# Surrogate-model predictions for materials that may not exist (not first-principles results)

ML-r2SCAN gives Ca-Pb metallic glass (21 at.% Pb, balance Ca) (remark: a learned potential made the glass) a density of 2.82 g/cm³.

ML-r2SCAN predicts that hafnium dissolved at low concentration in hexagonal zirconium (Zr) in P63/mmc, hexagonal has a heat of solution from its element of 0.12 eV.

ML-r2SCAN predicts that tetragonal TbRuSi3 in I4mm, tetragonal has a phonon-limited resistivity at 300 K of 26.0 μΩ cm.

ML-r²SCAN+rVV10 with HSE06 band edges predicts that F(Te) in rhombohedral InGeTe3 in R-3, rhombohedral (in the growth regime where the defect forms most readily) (remark: further charges may be stable) has a formation energy with Fermi level in mid gap of 1.02 eV.

ML-r²SCAN with hybrid band edges gives Ir0.7Ta0.3O2.15 on 4H-SiC (remark: a learned potential made the glass; this method failed a lab check) an electron barrier of 0.27 eV.

an ML model of a dielectric-dependent hybrid + spin-orbit coupling gives the interface of β-(Al0.375Ga0.625)2O3 with β-Al0.75In0.5Ga0.75O3, pseudomorphic on β-Ga2O3(001) (remark: this method failed a lab check) a hole barrier from the first layer into the second of -0.18 eV.

ML-r²SCAN+rVV10 with HSE06 band edges predicts that D03 Fe3Si(110) on top of A-Nd2O3(0001) (remark: this method failed a lab check; 4f levels left out) has an electron barrier of 1.80 eV.

ML-r2SCAN gives trigonal ReAu2 in P-3m1, trigonal a shear modulus of 50 GPa.

ML-HSE06 gives SrSnBaO5 in C2/c a static dielectric constant of 13.0.

ML-r2SCAN gives rhombohedral Hf4Ta3Mo2C9 in R3m, rhombohedral a formation energy of -0.72 eV per atom.

ML-r2SCAN gives Ca3Lu on top of HfO2 (remark: a learned potential made the glass; this method failed a lab check) an effective work function of 3.24 eV.

ML-PBEsol predicts that monoclinic Tl2Cu2ZrTiTe6 in C2/m, monoclinic has a formation energy of -0.50 eV per atom.

ML-r²SCAN+rVV10 predicts that BL Lu2Se2S (remark: this method failed a lab check) has a work of separation of 0.293 J/m².

ML-r2SCAN gives PdCu3 on InAlAs2(110) an interface energy of 0.64 J/m².

ML-HSE06 predicts that Rb2NbF6 in P-3m1 has an electronic permittivity of 2.15.

ML-r2SCAN predicts that amorphous aluminum germanium zirconium oxide (Al0.48Ge0.45Zr0.07O1.76) (remark: a learned potential made the glass) has a static dielectric constant of 9.1.

ML-r2SCAN predicts that a-ITZO (Sn:In:Zn = 41:31:28) (remark: a learned potential made the glass) has a static dielectric constant of 15.2.

ML-r²SCAN+rVV10 predicts that a-Sb-Ga-Ba (27 at.% Ga and 12 at.% Ba, balance Sb) (remark: a learned potential made the glass) has a Young's modulus of 37.8 GPa.

ML-r²SCAN with HSE06 band edges gives the interface between Ir2Si and diamond(110) (remark: this method failed a lab check) an electron barrier of 4.48 eV.

ML-r2SCAN gives the (010) face of monoclinic YWO5 in P21/c, monoclinic a surface energy of 0.54 J/m².

ML-r2SCAN gives RbSbO3 in Pn-3 a shear modulus of 52 GPa.

ML-HSE06 + spin-orbit coupling gives the interface of Al0.125Ga0.875As0.5P0.5 with GaAs, pseudomorphic on GaAs(110) (remark: this method failed a lab check) an electron barrier from the first layer into the second of -0.23 eV.

ML-HSE06 predicts that P on Ga's site in GaP in F-43m (remark: further charges may be stable) has a transition level above valence band (+1/0) of 1.29 eV.

ML-r²SCAN with HSE06 band edges predicts that V(S) in tetragonal BaY2ZnS5 in I4/mcm, tetragonal (in the growth regime where the defect forms most readily) (remark: further charges may be stable) has a formation energy with Fermi level in mid gap of -0.01 eV.

ML-r²SCAN+rVV10 with HSE06 band edges predicts that Ru(0001) on a CaTiO3(100) substrate has an electron barrier of 0.27 eV.

ML-r2SCAN predicts that V(N) (q = 0) in hexagonal K6WN4 in P63mc, hexagonal (N-rich regime) has a formation energy of 2.19 eV.

ML-r²SCAN+rVV10 with HSE06 band edges gives monoclinic NbAs2(10-1) on top of rhombohedral CuAlO2(01-12) (remark: this method failed a lab check) an electron barrier of 2.19 eV.

ML-r2SCAN gives the (0001) face of hexagonal Ho2OSeF2 in P63/m, hexagonal (remark: 4f levels left out) an ionization energy of 5.60 eV.

ML-HSE06 predicts that BaTe2S in P-421m has an estimated band gap of 1.36 eV.

ML-r²SCAN with HSE06's shift predicts that amorphous Ge29Sb25Se27Te19 (remark: a learned potential made the glass; this method failed a lab check) has an estimated Tauc gap of 0.57 eV.

ML-r²SCAN+rVV10 predicts that a-(Hf0.6Si0.3Ti0.1)O2 (remark: a learned potential made the glass) has a density of 6.64 g/cm³.

ML-r²SCAN+rVV10 predicts that a-SiN0.124 (2.580 g/cc) (remark: a learned potential made the glass) has a Young's modulus of 135 GPa.